Surrogate-model predictions

When BaNb4O6(100) (P4/mmm) on Ta(110) (Im-3m) is calculated with ML-r²SCAN+rVV10, the separation work is 3.55 J/m2.
When YSi2(10-10) (P6/mmm) on PaIr3(110) (Pm-3m) is calculated with ML-r²SCAN+rVV10, the separation work is 4.58 J/m2.
When P-3m1 NiTe2(0001) on P63/mmc NiAs(10-11) is calculated with ML-r²SCAN+rVV10, the separation work is 1.27 J/m2.
When InOF(101) (Fddd) on AlNbO4(110) (C2/m) is calculated with ML-r²SCAN+rVV10, the separation work is 1.16 J/m2.
We ran ML-r²SCAN+rVV10 on Pd(001) on top of KTaO3(110) (remark: this method failed a lab check: a work of adhesion's change between two substrates) and found that its ideal work of separation (W_sep) is 1.05 J/m2.
We ran ML-r²SCAN+rVV10 on Rh(100) (Fm-3m) on HfZrO4(101) (P-1) [baddeleyite (-101)] (remark: this method failed a lab check: work of separation) and found that its separation work is 1.62 J/m2.
When PtCoO2(01-12) (R-3m) on NbAs(103) (I41md) is calculated with ML-r²SCAN+rVV10, the separation work is 1.7 J/m2.
When LaCd(100) (Pm-3m) on FeCo(110) (Pm-3m) is calculated with ML-r²SCAN+rVV10, the separation work is 3.1 J/m2.
When PtO2(100) (Pnnm) on LuNiSb(110) (F-43m) is calculated with ML-r²SCAN+rVV10, the separation work is 4.14 J/m2.
When P6/mmm ThNi2(10-11) on Fm-3m Au(111) is calculated with ML-r²SCAN+rVV10, the separation work is 2.88 J/m2.
We ran ML-r²SCAN+rVV10 on R-3m B6P(10-11) on Pnma SrY2O4(101) and found that its separation work is 1.88 J/m2.
When CuZn(110) on NiGe(111) (MnP structure) is calculated with ML-r²SCAN+rVV10 (remark: this method has passed no lab check, and failed one on pairs that react), the ideal work of separation (W_sep) is 2.3 J/m2.
We ran ML-r²SCAN+rVV10 on Ni3N(11-21) (P6322) on CoGa(110) (Pm-3m) and found that its separation work is 3.36 J/m2.
We ran ML-r²SCAN+rVV10 on Mo5Ge3(110) (I4/mcm) on TmAu(110) (Pm-3m) and found that its separation work is 2.92 J/m2.
We ran ML-r²SCAN+rVV10 on Bi(01-12) (R-3m) on Pt(111) (Fm-3m) and found that its separation work is 2.61 J/m2.
When Fm-3m YSb(100) on Fm-3m VN(100) is calculated with ML-r²SCAN+rVV10, the separation work is 1.05 J/m2.
We ran ML-r²SCAN+rVV10 on Pnma Nb2C(011) on Pm-3m CoAl(110) and found that its separation work is 2.93 J/m2.
When HfGeTe4(010) (Cmc21) on MoO3(100) (Pnma) is calculated with ML-r²SCAN+rVV10, the separation work is 0.25 J/m2.
When Zr5Te4(100) (I4/m) on CrB4(100) (Pnnm) is calculated with ML-r²SCAN+rVV10, the separation work is 1.86 J/m2.
When Sc2O2S(0001) (P63/mmc) on Nd2O2Se(0001) (P-3m1) is calculated with ML-r²SCAN+rVV10, the separation work is 0.97 J/m2.
When P-43n Ag3PO4(100) on Fd-3m Si(100) is calculated with ML-r²SCAN+rVV10, the separation work is 2.6 J/m2.
When Bi(0001) on top of Al-terminated Ti2AlC(0001) is calculated with ML-r²SCAN+rVV10 (remark: this method has passed no lab check, and failed one on pairs that react), the ideal work of separation (W_sep) is 0.75 J/m2.
We ran ML-r²SCAN+rVV10 on Nb(100) (Im-3m) on Ni3C(10-14) (R-3c) and found that its separation work is 4.97 J/m2.
We ran ML-r²SCAN+rVV10 on CoGa(110) (Pm-3m) on Mg(0001) (P63/mmc) and found that its separation work is 2.04 J/m2.